Task: estimate the ML-DFT-HSE06 result for Ca₈Ge₃O₁₇W in P-1, #2.
Answer: electronic permittivity 3.43

Task: estimate the ML-DFT-HSE06 result for Gd₂O₂₄PaTaZr₈ in I4₁/a, #88.
Answer: electronic permittivity 4.56

Q: What does ML-DFT-r2SCAN give for TlScCr2O8 in P-3m1?
A: The electronic permittivity by r2SCAN is 3.72.

Task: estimate the ML-DFT-r2SCAN result for Mg3SbH3C3O3 in R3m.
Answer: electronic permittivity 3.62

Task: estimate the ML-DFT-HSE06 result for AlBe₂LiS₄ in Pc, #7.
Answer: electronic permittivity 4.42

Task: estimate the ML-DFT-HSE06 result for Ca₁₀Mo₃O₂₅W₂ in P2/c, #13.
Answer: electronic permittivity 4.13

Q: What does ML-DFT-HSE06 give for InO₆ScW in P-31c, #163?
A: The electronic permittivity is 4.58.

Q: What does ML-DFT-HSE06 give for Be₁₀O₂₁Sc₄Sr₅ in Imm2, #44?
A: The electronic permittivity is 3.32.

Q: What does ML-r²SCAN and HSE06 give for FrS₈V₅ in Cm, #8?
A: The electronic permittivity is 9.1.

Task: estimate the ML-DFT-r2SCAN result for Rb3AgCr2O8 in P-3m1.
Answer: electronic permittivity by r2SCAN 3.26

Task: estimate the ML-DFT-r2SCAN result for Ba₂H₁₀Mg₃ in C2/m, #12.
Answer: electronic permittivity by r2SCAN 4.06

Task: estimate the ML-DFT-HSE06 result for BaCdFSb in P4/nmm, #129.
Answer: electronic permittivity 7.75

Q: What does ML-DFT-r2SCAN give for Ca3PuMg3NpN8 in P-42m?
A: The electronic permittivity is 8.2.

Task: estimate the ML-DFT-r2SCAN result for Al₃O₄ in P4₂/mbc, #135.
Answer: electronic permittivity by r2SCAN 3.36

Task: estimate the ML-DFT-r2SCAN result for Al₃Cl₃In₉O₁₈U in P-1, #2.
Answer: electronic permittivity 4.58

Task: estimate the ML-DFT-r2SCAN result for AsBO₄ in P3₁21, #152.
Answer: electronic permittivity by r2SCAN 3.06

Task: estimate the ML-DFT-HSE06 result for As₄HfO₁₂ in I4/mmm, #139.
Answer: electronic permittivity 3.54

Task: estimate the ML-r²SCAN and r²SCAN+rVV10 result for Fe₂In₄P₂Se₁₁ in P1, #1.
Answer: electronic permittivity 8.2

Q: What does ML-DFT-HSE06 give for Mo₂O₁₁Ta₂ in R-3m, #166?
A: The electronic permittivity is 3.90.

Q: What does ML-r²SCAN and r²SCAN+rVV10 give for Cd₃Cs₃ScTe₆ in Cc, #9?
A: The electronic permittivity is 5.39.

Task: estimate the ML-r²SCAN and r²SCAN+rVV10 result for RbDySiSe4 in P-1.
Answer: electronic permittivity 4.87

Task: estimate the ML-DFT-HSE06 result for As₈Ca₅LiN₅Si₇ in P6₃mc, #186.
Answer: electronic permittivity 7.30

Q: What does ML-DFT-r2SCAN give for CuInSTe in P-1, #2?
A: The electronic permittivity by r2SCAN is 10.5.

Q: What does ML-DFT-HSE06 give for half-Heusler BiNdPd?
A: The electronic permittivity is 17.9.